monoclinic manganese phosphorus trisulfide (001)/trigonal Ag2BaS2(0001) interface by ML-r2SCAN+rVV10 (remark: this method failed a lab check) → work of separation 0.43 J m-2
trigonal barium antimonate (11-20)/hexagonal molybdenum diselenide (0001) interface by ML-r2SCAN+rVV10 (remark: this method failed a lab check) → work of separation 0.32 J m-2
rhombohedral Bi4Te3(10-14)/orthorhombic aluminum tantalate (010) interface by ML-r2SCAN+rVV10 (remark: this method failed a lab check) → work of separation 0.47 J m-2
CsCl-type PrHg(110)/hexagonal zinc oxide (11-20) interface by ML-r2SCAN+rVV10 (remark: this method failed a lab check) → work of separation 2.01 J m-2
monoclinic tantalum diarsenide (100)/cubic gallium phosphide (110) interface by ML-r2SCAN+rVV10 (remark: this method failed a lab check) → work of separation 1.37 J m-2
tetragonal magnesium hydride (101)/cubic rubidium fluoride (100) interface by ML-r2SCAN+rVV10 (remark: this method failed a lab check) → work of separation 0.38 J m-2
cubic sodium chloride (100)/trigonal Mg4Ta2O9(0001) interface by ML-r2SCAN+rVV10 (remark: this method failed a lab check) → work of separation 0.72 J m-2
cubic calcium sulfide (100)/orthorhombic disilicon dinitride oxide (010) interface by ML-r2SCAN+rVV10 (remark: this method failed a lab check) → work of separation 1.29 J m-2
R-3 ZnPdF6(12-32) on R-3m Ba3Nb2O8(01-12) by ML-r2SCAN+rVV10 (remark: this method failed a lab check) → work of separation 1.03 J m-2
rhombohedral zinc carbonate (10-14)/tetragonal zinc tin phosphide (100) interface by ML-r2SCAN+rVV10 (remark: this method failed a lab check) → work of separation 0.51 J m-2
bcc tantalum(100)/cubic germanium telluride (110) interface by ML-r2SCAN+rVV10 (remark: this method failed a lab check) → work of separation 3.10 J m-2
cubic LaRh2(111)/cubic beryllium selenide (110) interface by ML-r2SCAN+rVV10 (remark: this method failed a lab check) → work of separation 1.31 J m-2